ML-r2SCAN with HSE06 band edges predicts that Pd on GaN(0001) (remark: this method failed a lab check) has an Ec − EF at the interface of 1.5 eV.
ML-r2SCAN with HSE06 band edges predicts that Zr5Te4 on 6H-SiC(0001) (remark: this method failed a lab check) has an Ec − EF at the interface of 0.8 eV.
ML-r2SCAN with HSE06 band edges predicts that the Pd2Ge/diamond (001) interface (remark: this method failed a lab check) has an Ec − EF at the interface of 4.5 eV.
ML-r2SCAN with HSE06 band edges predicts that TaC on ZnO(0001) (remark: this method failed a lab check) has an Ec − EF at the interface of -0.5 eV.
ML-r2SCAN with HSE06 band edges gives the Au3Zn/CdTe (001) interface (remark: this method failed a lab check) an Ec − EF at the interface of 0.4 eV.
ML-r2SCAN with HSE06 band edges predicts that the ScAu/Ge (110) interface (remark: this method failed a lab check) has an Ec − EF at the interface of 0.4 eV.
ML-r2SCAN with HSE06 band edges predicts that the RhBi/ZnTe (001) interface (remark: this method failed a lab check) has an Ec − EF at the interface of 1.4 eV.
ML-r2SCAN with HSE06 band edges predicts that the MoRh3/InGaP2 (110) interface (remark: this method failed a lab check) has an Ec − EF at the interface of 0.8 eV.